Task: estimate the ML-r2SCAN+rVV10 result for melt-quenched amorphous Zn0.38Ga0.34In0.28O1.31 (remark: a learned potential made the glass).
Answer: density (d) 5.9 g/cc

Task: estimate the ML-r2SCAN meta-GGA result for melt-quenched amorphous Ta0.83B0.17O2.33 (remark: a learned potential made the glass).
Answer: static relative permittivity εr 16

Task: estimate the ML-r2SCAN+rVV10 with HSE06 band edges result for CuAu(101) on La2SiO5(100) (X1 oxyorthosilicate structure).
Answer: barrier height ΦBn 3.2 eV

Task: estimate the ML-HSE06 hybrid DFT result for PuGe2F8 in C2/m.
Answer: estimated band-gap energy 2.5 eV